Task: estimate the ML-DFT (r2SCAN) result for Mg₅Ti (space group Pmma).
Answer: total magnetic moment per atom 0.001 μB/atom

Task: estimate the ML-DFT (r2SCAN) result for La₅Mg₅Ir₄Au₂ (space group R-3m).
Answer: absorptive part of the interband relative permittivity at 1.5 eV 22.3

Task: estimate the ML-DFT (r2SCAN) result for Y₂As₅Pd₇Pt₃ (space group C2/m).
Answer: universal anisotropy index A^U 0.54

Q: What does ML-DFT (r2SCAN) give for AlSiAs₃ (space group Pnma)?
A: The frequency of the strongest IR mode is 359 cm⁻¹.

Q: What does ML-DFT (r2SCAN) give for Zr₅Co₄Ni (space group Cmcm)?
A: The unscreened intraband plasma energy is 2.97 eV.

Q: What does ML-r2SCAN+rVV10 give for tetragonal Bi₂O₂Te(101)/orthorhombic CdP₂(010)?
A: The interface dipole Δ is -0.72 eV.

Task: estimate the ML-r2SCAN+U result for SrCuMg₁₄O₁₆ (space group Pmmm).
Answer: elastic stiffness constant C33 270 GPa

Q: What does ML-DFT (r2SCAN) give for Fe2RuSb (space group P4/mmm)?
A: The magnitude of the spin polarization at the Fermi level is 18.0 %.